Machine-learning estimates for known or invented materials

ML-HSE06 hybrid DFT predicts that an yttrium dopant on a sodium site in Na2 Pb1 S4 U1 (P2/m, #10) (remark: further charges may be stable) has a (0/-1) level's depth below the conduction band minimum of 0.07 eV. ML-HSE06 hybrid DFT predicts that an antimony dopant on a selenium site in Ga1 Se1 (P63/mmc, #194) (remark: further charges may be stable) has a (0/-1) level's depth below the conduction band minimum of 1.66 eV. ML-HSE06 hybrid DFT predicts that O vacancy in BaCO3 (Pnma) (remark: further charges may be stable) has a (0/-1) level's depth below the conduction band minimum of 0.39 eV. ML-HSE06 hybrid DFT gives a copper dopant on a boron site in B2 O3 (C2/m, #12) (remark: further charges may be stable) a (0/-1) level's depth below the conduction band minimum of 5.21 eV. ML-HSE06 hybrid DFT predicts that a vacancy on the lithium sublattice in Li8 Nb2 O9 (P-1, #2) (remark: further charges may be stable) has a (0/-1) level's depth below the conduction band minimum of 4.00 eV. ML-HSE06 hybrid DFT predicts that a titanium dopant on a niobium site in Ba1 Nb1 O6 Sb1 (P-31c, #163) (remark: further charges may be stable) has a (0/-1) level's depth below the conduction band minimum of 2.76 eV. ML-r2SCAN with HSE06 band edges gives a lead dopant on a calcium site in Ca2 Cu1 P3 Zn2 (P63/mmc, #194) (remark: further charges may be stable) a (0/-1) level's depth below the conduction band minimum of 0.27 eV. ML-r2SCAN with HSE06 band edges gives a lithium dopant on a cadmium site in Cd1 Cu2 S2 Se2 Si1 (C2, #5) (remark: further charges may be stable) a (0/-1) level's depth below the conduction band minimum of 1.76 eV.